At the ML-DFT-HSE06 level, the In(Cd) defect in Cd3Se2S in Cc, monoclinic (remark: further charges may be stable) shows an E(+/0) - E_VBM of 1.68 eV.

At the ML-r2SCAN+rVV10 with HSE06 band edges level, Zr(0001)/1L phosphorene (remark: this method failed a lab check) shows an electron injection barrier of 0.80 eV.